Estimated by a model fitted to DFT

We ran estimated r2SCAN on As migration by the vacancy mechanism in LiTaO3 (R3c) (rhombohedral, on O's site, paired with a vacancy of O, charge -1) and found that its migration energy is 3.53 eV. When Fe on interstitial sites [+4] in bixbyite In2O3 is calculated with ML-predicted r2SCAN, the rate-limiting migration barrier is 1.26 eV. We ran surrogate HSE06 on Se substituting O and migrating via a O vacancy in the +2 charge state in ZnO (P63mc) (wurtzite) and found that its rate-limiting migration barrier is 1.87 eV. When Sb migration by the interstitial mechanism in ZnTe (F-43m) (zinc-blende, charge +1) is calculated with ML-predicted r2SCAN, the migration barrier is 0.58 eV. When the -1 state of As in interstitial configuration in 4H-SiC is calculated with ML-predicted HSE06, the diffusion barrier is 1.74 eV. When Co on interstitial sites in charge state +2 in Si2N2O (Cmc21) (orthorhombic) is calculated with ML-HSE06, the hopping barrier for long-range diffusion is 0.45 eV. When interstitial Ti atoms with charge +4 in wurtzite AlN is calculated with surrogate HSE06, the activation energy for migration is 2.07 eV. When Hf migration by the interstitial mechanism in Y2O3 (Ia-3) (bixbyite, charge +2) is calculated with ML-estimated r2SCAN, the diffusion barrier is 2.18 eV. We ran estimated r2SCAN on Cr migration by the interstitial mechanism in Cu2O (Pn-3m) (cuprite, charge 0) and found that its hopping barrier for long-range diffusion is 0.67 eV. When Co(i) [0] in ZrO2 (tetragonal) is calculated with ML-predicted HSE06, the migration barrier is 1.46 eV. We ran surrogate r2SCAN on Sb interstitial carrying total charge +5 in BeO (wurtzite) and found that its migration enthalpy is 4.07 eV. We ran ML-predicted r2SCAN on Au_Si + V_Si complex in charge state +1 in silicon and found that its migration enthalpy is 1.24 eV. We ran ML-estimated r2SCAN on vacancy-mediated Ta diffusion in CaF2 (Fm-3m) (fluorite-type, on Ca's site, paired with a vacancy of Ca, charge -2) and found that its long-range migration barrier is 2.43 eV. When the Mo interstitial carrying total charge +4 in hafnon, HfSiO4 is calculated with ML-predicted r2SCAN, the rate-limiting migration barrier is 1.12 eV. When Ru_C bound to a nearest-neighbour C vacancy carrying total charge -2 in C (diamond-cubic) is calculated with surrogate r2SCAN, the diffusion barrier is 7.51 eV. We ran ML-estimated DFT-r2SCAN on vacancy-mediated vanadium diffusion on the carbon sublattice in titanium monocarbide (Fm-3m) (rock-salt) and found that its migration barrier is 4.57 eV. We ran ML-predicted r2SCAN on diffusing Cl interstitials carrying total charge +1 in MgO (rock-salt) and found that its activation energy for migration is 1.62 eV. When interstitially diffusing W with charge +1 in Al2O3 (θ-phase) is calculated with ML-estimated r2SCAN, the kinetic barrier to long-range diffusion is 0.86 eV. We ran estimated r2SCAN on carbon migration by the vacancy mechanism in ZrSiO4 (I41/amd) (zircon-type, on O's site, paired with a vacancy of O, charge 0) and found that its migration energy is 2.22 eV. We ran ML-estimated r2SCAN on O-site S with an adjacent O vacancy with charge 0 in SnO2 (rutile) and found that its rate-limiting migration barrier is 3.08 eV. When mobile interstitial Nb carrying total charge +2 in GaN (P63mc) (wurtzite) is calculated with estimated r2SCAN, the energy barrier for diffusion (excluding formation) is 1.79 eV. We ran estimated HSE06 on interstitially diffusing Cd carrying total charge +2 in InP (F-43m) (zinc-blende) and found that its migration barrier is 0.79 eV. When Y interstitial, q = +3 in WS2 (bulk 2H) is calculated with surrogate r2SCAN, the long-range migration barrier is 1.44 eV. We ran surrogate r2SCAN on P on interstitial sites in charge state -1 in AlAs (F-43m) (zinc-blende) and found that its migration energy is 0.9 eV. When Na migration by the interstitial mechanism in YOF (R-3m) (rhombohedral, charge +1) is calculated with estimated r2SCAN, the migration enthalpy is 1.97 eV. We ran ML-predicted HSE06 on Sn migration by the interstitial mechanism in CdTe (F-43m) (zinc-blende, charge 0) and found that its rate-limiting migration barrier is 0.64 eV. We ran ML-predicted HSE06 on Sn in interstitial configuration carrying total charge +1 in ZnS (zinc-blende) and found that its migration barrier is 0.78 eV. We ran ML-predicted HSE06 on fluorine hopping via vacancies in TiO2 (I41/amd) (anatase, on O's site, paired with a vacancy of O, charge +3) and found that its migration barrier is 1.28 eV. We ran ML-estimated r2SCAN on W migration by the interstitial mechanism in GeO2 (P42/mnm) (rutile, charge +1) and found that its activation energy for migration is 1.71 eV. When S migration by the vacancy mechanism in YF3 (Pnma) (orthorhombic, on F's site, paired with a vacancy of F, charge -2) is calculated with surrogate HSE06, the diffusion barrier is 2.09 eV. When the Fe_Zn–V_Zn complex [-1] in ZnSe (F-43m) (zinc-blende) is calculated with ML-r2SCAN, the migration energy is 1.39 eV. We ran estimated HSE06 on Ag(i) in charge state 0 in Hf0.5Zr0.5O2 in hafnia's polar orthorhombic form, with Hf and Zr in alternate (001) planes and found that its energy barrier for diffusion (excluding formation) is 1.17 eV.